TiZrO₄(100) in Cmmm, orthorhombic was studied in ML-RPBE, where its O adsorption energy (RPBE) equals 3.04 eV.
Within ML-r²SCAN, Sb₃AsTe₃(022̄1) in R3̄m, rhombohedral is found to have an E_ads of OH (r2SCAN) of 0.35 eV.
Sc₄Si₃(100) in I4̄3d, cubic was studied in an ML model of the study of adsorption in HSE06 (starting from r2SCAN's structures), where its energy of adsorption of OH from the Heyd–Scuseria–Ernzerhof (HSE06) functional equals -2.37 eV.
Within ML-RPBE, ZrFe₁₀Rh₂(100) in Immm, orthorhombic is found to have a N adsorption energy (RPBE) of -1.17 eV.
Within an ML model of the study of adsorption in HSE06 (starting from r2SCAN's structures), the (110) surface of Co2TaGa in Fm-3m is found to have a HSE06-calculated oxygen adsorption energy ΔE_O of -1.82 eV.
Pb₃Sb₂₄ThTe₁₂Se₁₂S₄(001) in Cm, monoclinic was studied in ML-RPBE, where its H adsorption energy (RPBE) equals 0.48 eV.
SrAc₂O₄(110) in I4̄2d, tetragonal was studied in an ML model of the study of adsorption in HSE06 (starting from r2SCAN+rVV10's structures), where its energy of adsorption of CO from the Heyd–Scuseria–Ernzerhof (HSE06) functional equals -0.69 eV.
Within ML-RPBE, SiPd₆Cu(111) in Fm3̄m, cubic is found to have a H adsorption energy (RPBE) of -0.39 eV.
Co₃NiC₂(001) in Imm2, orthorhombic was studied in ML-RPBE, where its H adsorption energy (RPBE) equals -0.34 eV.
Within an ML model of the study of adsorption in HSE06+D4 (starting from r2SCAN's structures), LaMgVFeAu₄(110) in I23, cubic is found to have a ΔE_ads(CO) at the HSE06-D4 level of -1.60 eV.
HfGa₂Sb₃(010) in Cmcm, orthorhombic was studied in an ML model of the study of adsorption in HSE06 (starting from r2SCAN+rVV10's structures), where its HSE06-calculated hydrogen adsorption energy ΔE_H equals -0.03 eV.
LiAgGa₂Te₄(121) in I4̄, tetragonal was studied in an ML model of the study of adsorption in HSE06 (starting from r2SCAN's structures), where its energy of adsorption of CO from the Heyd–Scuseria–Ernzerhof (HSE06) functional equals -0.26 eV.
Within ML-RPBE, PdAg₅Au₆(130) in C2/m, monoclinic is found to have a H adsorption energy (RPBE) of 0.05 eV.
Within an ML model of the study of adsorption in HSE06+D4 (starting from r2SCAN's structures), HCu(110) in Pm3̄m, cubic is found to have a ΔE_ads(OH) at the HSE06-D4 level of 0.30 eV.
Within ML-RPBE, the (10-10) surface of HfFe2 in P63/mmc is found to have a RPBE adsorption energy of CO of -2.29 eV.
Within an ML model of the study of adsorption in HSE06 (starting from r2SCAN's structures), Nb₂Cu₃Ge(0001) in P6₃/mmc, hexagonal is found to have a HSE06-calculated oxygen adsorption energy ΔE_O of -1.15 eV.
Within ML-RPBE, Ti₂Ho(001) in I4/mmm, tetragonal is found to have a S adsorption energy (RPBE) of -3.68 eV.
Within ML-RPBE, Na₅Ca₂LaN₂(211) in I4/mmm, tetragonal is found to have an O adsorption energy (RPBE) of -1.85 eV.
Within an ML model of the study of adsorption in HSE06 (starting from r2SCAN's structures), the (010) surface of Co3MnN in Cmcm is found to have a HSE06-calculated hydrogen adsorption energy ΔE_H of -0.52 eV.
MnPt₄Al₃(101) in C2/m, monoclinic was studied in ML-RPBE, where its C adsorption energy (RPBE) equals 3.22 eV.
Within ML-r²SCAN, Zr₄Rh₂N(111) in Fd3̄m, cubic is found to have an energy of fluorine adsorption with the regularized-restored SCAN (r²SCAN) functional of -2.96 eV.
Within an ML model of the study of adsorption in HSE06 (starting from r2SCAN+rVV10's structures), CuTeSe(100) in Pbcn, orthorhombic is found to have a HSE06-calculated sulfur adsorption energy ΔE_S of 0.71 eV.
HfZrInC(112̄0) in R3m, rhombohedral was studied in ML-RPBE, where its H adsorption energy (RPBE) equals -0.85 eV.
VNi₁₂PtZn₂(100) in I4/mmm, tetragonal was studied in an ML model of the study of adsorption in HSE06+D4 (starting from r2SCAN's structures), where its energy change on chlorine adsorption using the HSE06 hybrid functional with Grimme's D4 dispersion equals -2.13 eV.
Ge₃N₂(101̄1) in R3̄c, rhombohedral was studied in ML-RPBE, where its C adsorption energy (RPBE) equals 3.44 eV.
RuPd₃(112) in I4/mmm, tetragonal was studied in ML-BEEF-vdW, on RPBE's structures, where its H adsorption energy (BEEF-vdW) equals -0.42 eV.
Within ML-RPBE, Ba₇La₃O₂(001) in I4/mmm, tetragonal is found to have a RPBE adsorption energy of OH of -2.03 eV.
The (201) surface of Mg2ZrIn3 in P4/mmm was studied in ML-RPBE, where its H adsorption energy (RPBE) equals -0.40 eV.
NbZn₃(111) in Pm3̄m, cubic was studied in ML-RPBE, where its O adsorption energy (RPBE) equals -1.16 eV.
Within ML-r²SCAN, the (100) surface of Hf8ZnOs6Au in Im-3m is found to have an energy of nitrogen adsorption with the regularized-restored SCAN (r²SCAN) functional of -2.64 eV.
Within an ML model of the study of adsorption in HSE06+D4 (starting from r2SCAN's structures), Pd₂Cu₂Al₃(0001) in R3̄m, rhombohedral is found to have a ΔE_ads(CH₃) at the HSE06-D4 level of 0.53 eV.
Within ML-r²SCAN, CaZrNi₂As₂(202̄1) in P6₃/mmc, hexagonal is found to have an E_ads of H₂O (r2SCAN) of -1.08 eV.